Estimated by a model fitted to DFT

ferroelectric orthorhombic hafnium oxide, complex formed by arsenic at the oxygen position and fluorine at an interstitial site | estimated HSE06 | complex binding energy (energy released on pairing) for As(O)¹⁻ + F(i)¹⁻ → (As(O)-F(i))²⁻ 0.29 eV
wurtzite gallium nitride (#186), complex formed by beryllium at an interstitial site and nickel at an interstitial site | surrogate HSE06 | complex binding energy (energy released on pairing) for Be(i)²⁺ + Ni(i)⁰ + 2 e⁻ → (Be(i)-Ni(i))⁰ 0.67 eV
cubic boron nitride (#216), ruthenium interstitial migration, zinc-blende, q = 0 | surrogate r2SCAN | migration barrier 1.85 eV
4H-silicon carbide, complex formed by boron at the carbon position and magnesium at the silicon position | ML-HSE06 | complex binding energy (energy released on pairing) for B(C)¹⁻ + Mg(Si)²⁻ → (B(C)-Mg(Si))³⁻ -1.76 eV
theta-alumina, complex formed by silicon at the oxygen position and hydrogen at an interstitial site | ML-HSE06 (remark: shallow levels aren't counted) | charge-state transition level (1+/0) referenced to the VBM 3 eV
diamond cubic silicon, complex formed by the vacancy and chromium at an interstitial site | ML-predicted HSE06 | complex binding energy (energy released on pairing) for EF at the VBM 1.76 eV
beta-gallium oxide (#12), complex formed by tantalum at the gallium position and an oxygen vacancy | ML-predicted HSE06 (remark: shallow levels aren't counted) | charge-state transition level (4+/2+) referenced to the VBM 2.21 eV
WSe2 (P63/mmc), Ta migration by the interstitial mechanism, bulk 2H, charge +2 | ML-predicted r2SCAN | migration barrier 1.63 eV
wurtzite zinc oxide (#186), complex formed by copper at the zinc position and titanium at the zinc position | surrogate HSE06 | complex binding energy (energy released on pairing) for neutral defects 0.6 eV
zincblende gallium phosphide (#216), complex formed by indium at the gallium position and hydrogen at an interstitial site | surrogate HSE06 | complex binding energy (energy released on pairing) for In(Ga)⁰ + H(i)¹⁺ → (In(Ga)-H(i))¹⁺ 0.09 eV
HfZrO4 (Pc), B on Hf's site next to Si on Zr's site, an ordered alloy | surrogate HSE06 (remark: shallow levels aren't counted) | charge-state transition level (1-/3-) referenced to the VBM 5.15 eV
ceria (CeO2) (Fm-3m), Sc on Ce's site next to interstitial K | surrogate HSE06 | complex binding energy (energy released on pairing) for neutral defects 3.38 eV
periclase (magnesium oxide), complex formed by iodine at the oxygen position and zirconium at the magnesium position | ML-estimated HSE06 (remark: shallow levels aren't counted) | charge-state transition level (1+/1-) under the CBM 0.5 eV
zincblende gallium arsenide, complex formed by manganese at the gallium position and selenium at the arsenic position | ML-HSE06 (remark: shallow levels aren't counted) | charge-state transition level (1+/0) referenced to the VBM 0.04 eV
2H-molybdenum disulfide, complex formed by nitrogen at the sulfur position and a sulfur vacancy | ML-estimated HSE06 (remark: shallow levels aren't counted) | charge-state transition level (0/1-) referenced to the VBM 0.62 eV
ZB indium phosphide, complex formed by magnesium at the indium position and manganese at an interstitial site | ML-estimated HSE06 | complex binding energy (energy released on pairing) for EF at midgap 0.79 eV
orthorhombic disilicon dinitride oxide (#36), complex formed by arsenic at the silicon position and hydrogen at an interstitial site | surrogate HSE06 | complex binding energy (energy released on pairing) for As(Si)¹⁻ + H(i)¹⁻ → (As(Si)-H(i))²⁻ 0.14 eV
cubic carbon (#227), arsenic interstitial migration, diamond-cubic, q = -1 | ML-predicted HSE06 | migration barrier 5 eV
α-quartz germanium dioxide, complex formed by magnesium at the germanium position and zinc at the germanium position | ML-HSE06 (remark: shallow levels aren't counted) | charge-state transition level (0/1-) referenced to the VBM 2.35 eV
CuAu-I ordered InGaAs2 (P-4m2), Cl on As's site next to W on In's site, an ordered alloy | surrogate HSE06 | complex binding energy (energy released on pairing) for Cl(As)⁰ + W(In)¹⁺ → (Cl(As)-W(In))¹⁺ 0.68 eV
wurtzite AlN (P63mc), Mo on Al's site next to interstitial Li | estimated HSE06 (remark: shallow levels aren't counted) | charge-state transition level (1-/2-) referenced to the VBM 5.56 eV
zinc-blende ZnSe (F-43m), I on Se's site next to Sb on Zn's site | estimated HSE06 | complex binding energy (energy released on pairing) for EF at the CBM 0.7 eV
zincblende cadmium telluride, complex formed by magnesium at the cadmium position and vanadium at an interstitial site | ML-predicted HSE06 | complex binding energy (energy released on pairing) for EF at the VBM 0.1 eV
cubic gallium antimonide (#216), diffusion of gallium-site germanium via gallium vacancies, zinc-blende, q = 0 | ML-estimated r2SCAN | migration barrier 1.65 eV
A-type lanthanum oxide, complex formed by tin at the lanthanum position and copper at an interstitial site | ML-predicted HSE06 (remark: shallow levels aren't counted) | charge-state transition level (2-/4-) referenced to the VBM 4.99 eV
CaF2 (Fm-3m), C on F's site next to Si on Ca's site | ML-HSE06 | complex binding energy (energy released on pairing) for C(F)⁰ + Si(Ca)²⁺ → (C(F)-Si(Ca))²⁺ 2.75 eV
rhombohedral LaAlO3 (R-3c), Cd on La's site next to N on O's site | ML-HSE06 (remark: shallow levels aren't counted) | charge-state transition level (2+/1-) referenced to the VBM 1.68 eV
ZrSiO4 (I41/amd), C on Si's site next to a vacancy of Zr | ML-predicted HSE06 | complex binding energy (energy released on pairing) for C(Si)⁰ + V(Zr)¹⁻ → (C(Si)-V(Zr))¹⁻ 1.23 eV
diamond-cubic Ge (Fd-3m), Ca on Ge's site next to interstitial Ni | ML-predicted HSE06 | complex binding energy (energy released on pairing) for neutral defects 0.78 eV
cubic zinc telluride (#216), tantalum interstitial migration, zinc-blende, q = +4 | ML-predicted r2SCAN | migration barrier 1.65 eV
rutile titanium dioxide (#136), complex formed by tungsten at the titanium position and an oxygen vacancy | ML-predicted HSE06 | complex binding energy (energy released on pairing) for Fermi level at the host's own trapped hole's level 0.09 eV
monoclinic IGZO (#10), complex formed by silver at the indium position and a zinc-on-gallium antisite defect, compositionally ordered alloy | ML-estimated HSE06 (remark: shallow levels aren't counted) | charge-state transition level (1+/0) referenced to the VBM 0.3 eV